| crystal | space group | case | theory | remark | result |
|---|---|---|---|---|---|
| Ga$_2$InAs$_3$ | Cc | Ru$_\text{i}$, in the growth that favours it most | ML-r2SCAN+rVV10 with HSE06 band edges | further charges may be stable | formation energy with Fermi level in mid gap 3.2 eV |
| TaAg$_7$Se$_6$ | P2/m | Ga$_\text{Ta}$, in the growth that favours it most | ML-r2SCAN with HSE06 band edges | further charges may be stable | formation energy with Fermi level in mid gap 0.9 eV |
| ordered MgTe$_{0.5}$S$_{0.5}$ | Cm | V$_\text{S}$, in the growth that favours it most | ML-r2SCAN+rVV10 with HSE06 band edges | further charges may be stable | formation energy with Fermi level in mid gap 1.4 eV |
| CuYCaSe$_2$S | Cmcm | Mg$_\text{Cu}$, in the growth that favours it most | ML-r2SCAN with HSE06 band edges | further charges may be stable | formation energy with Fermi level in mid gap 1.0 eV |
| BaGeTeO6 | P-6c2 | Al on Ge's site, in the growth that favours it most | ML-r2SCAN with HSE06 band edges | further charges may be stable | formation energy with Fermi level in mid gap 0.5 eV |
| CdMgSi$_2$P$_4$ | I$\bar{4}$ | In$_\text{Cd}$, in the growth that favours it most | ML-r2SCAN with HSE06 band edges | further charges may be stable | formation energy with Fermi level in mid gap -0.1 eV |
| Pb2SiTiO6 | R3m | Tl on Pb's site, in the growth that favours it most | ML-r2SCAN with HSE06 band edges | further charges may be stable | formation energy with Fermi level in mid gap 0.0 eV |
| Cu2ZnGeSe4 | I-42m | Zn on Cu's site, in the growth that favours it most | ML-r2SCAN with HSE06 band edges | further charges may be stable | formation energy with Fermi level in mid gap 0.3 eV |
| Sr2Sn3O8 | C2/m | Sr vacancy, in the growth that favours it most | ML-r2SCAN with HSE06 band edges | further charges may be stable | formation energy with Fermi level in mid gap 3.6 eV |
| DyTlS$_2$ | R$\bar{3}$m | Cl$_\text{i}$ | an ML model of the study of a defect (r2SCAN+rVV10, against HSE06's band edges) | further charges may be stable | defect's formation energy in mid-gap, under the growth that favours it 1.7 eV |
| chalcopyrite silver aluminum ditelluride | - | As$_\text{Te}$, in the growth that favours it most | ML-r2SCAN+rVV10 with HSE06 band edges | further charges may be stable | formation energy with Fermi level in mid gap 0.3 eV |
| BiSiTe$_3$ | P$\bar{3}$1m | H$_\text{i}$, in the growth that favours it most | ML-r2SCAN+rVV10 with HSE06 band edges | further charges may be stable | formation energy with Fermi level in mid gap 1.5 eV |
| ordered In$_{0.25}$Al$_{0.75}$As | P$\bar{4}$3m | Si$_\text{Al}$, in the growth that favours it most | ML-r2SCAN with HSE06 band edges | further charges may be stable | formation energy with Fermi level in mid gap 0.4 eV |
| Zn$_6$VO$_{16}$As$_3$ | P1 | W$_\text{V}$ | an ML model of the study of a defect (r2SCAN, against HSE06's band edges, with one trapped carrier's self-interaction removed) | further charges may be stable | defect's formation energy in mid-gap, under the growth that favours it 0.3 eV |
| Mo$_3$Gd$_{10}$O$_{24}$ | C2 | O$_\text{i}$, in the growth that favours it most | ML-r2SCAN with HSE06 band edges | further charges may be stable | formation energy with Fermi level in mid gap 1.7 eV |
| TaMg$_3$O$_5$ | P2$_1$/m | Co$_\text{i}$, in the growth that favours it most | ML-r2SCAN with HSE06 band edges | further charges may be stable | formation energy with Fermi level in mid gap 3.2 eV |
| lithium aluminum diselenide | Pnma | N$_\text{Se}$, in the growth that favours it most | ML-r2SCAN with HSE06 band edges | further charges may be stable | formation energy with Fermi level in mid gap 1.5 eV |
| Ba3SiS5 | I4/mcm | Ba on Si's site, in the growth that favours it most | ML-r2SCAN+rVV10 with HSE06 band edges | further charges may be stable | formation energy with Fermi level in mid gap 3.2 eV |
| InAl$_2$Mg$_7$Ge$_7$Sb$_{17}$ | C2/c | Ge$_\text{i}$, in the growth that favours it most | ML-r2SCAN+rVV10 with HSE06 band edges | further charges may be stable | formation energy with Fermi level in mid gap 1.6 eV |
| Ca$_2$Se$_3$O$_8$ | P$\bar{1}$ | F$_\text{O}$, in the growth that favours it most | ML-r2SCAN with HSE06 band edges | further charges may be stable | formation energy with Fermi level in mid gap 1.3 eV |
| Pb$_2$SbI | R$\bar{3}$m | Al$_\text{i}$ | an ML model of the study of a defect (r2SCAN+rVV10, against HSE06's band edges) | further charges may be stable | defect's formation energy in mid-gap, under the growth that favours it 2.1 eV |
| CdS | R3m | S vacancy, in the growth that favours it most | ML-r2SCAN with HSE06 band edges | further charges may be stable | formation energy with Fermi level in mid gap 1.2 eV |
| ordered ZnSe$_{0.75}$S$_{0.25}$ | R3m | O$_\text{i}$ | an ML model of the study of a defect (r2SCAN, against HSE06's band edges) | further charges may be stable | defect's formation energy in mid-gap, under the growth that favours it 1.9 eV |
| Ga$_6$Na$_2$K$_4$Se$_9$ | Cmmm | K$_\text{i}$, in the growth that favours it most | ML-r2SCAN+rVV10 with HSE06 band edges | further charges may be stable | formation energy with Fermi level in mid gap 1.3 eV |
| ScBiSr$_2$O$_6$ | P2$_1$/c | Zn$_\text{Sr}$, in the growth that favours it most | ML-r2SCAN with HSE06 band edges | further charges may be stable | formation energy with Fermi level in mid gap 1.9 eV |
| Ga$_3$AsTe$_3$ | Pmn2$_1$ | Te$_\text{i}$, in the growth that favours it most | ML-r2SCAN+rVV10 with HSE06 band edges | further charges may be stable | formation energy with Fermi level in mid gap 2.1 eV |
| Ti$_3$Mn$_2$O$_8$ | C2/m | V$_\text{Mn}$, in the growth that favours it most | ML-r2SCAN+rVV10 with HSE06 band edges | further charges may be stable | formation energy with Fermi level in mid gap 0.9 eV |
| K2S3O6 | Pnma | O vacancy, in the growth that favours it most | ML-r2SCAN with HSE06 band edges | further charges may be stable | formation energy with Fermi level in mid gap 1.0 eV |
| SnMgTl$_2$SeS$_3$ | P1 | V$_\text{S}$, in the growth that favours it most | ML-r2SCAN with HSE06 band edges | further charges may be stable | formation energy with Fermi level in mid gap 0.9 eV |
| Cu2HgSiTe2S2 | Fmm2 | Cu vacancy, in the growth that favours it most | ML-r2SCAN with HSE06 band edges | further charges may be stable | formation energy with Fermi level in mid gap 0.2 eV |
| Al$_2$SeO$_6$ | P$\bar{3}$1m | N$_\text{O}$, in the growth that favours it most | ML-r2SCAN with HSE06 band edges | further charges may be stable | formation energy with Fermi level in mid gap 5.1 eV |
| Cd$_2$BeSe$_3$ | C2/m | Ca$_\text{Be}$, in the growth that favours it most | ML-r2SCAN+rVV10 with HSE06 band edges | further charges may be stable | formation energy with Fermi level in mid gap 1.0 eV |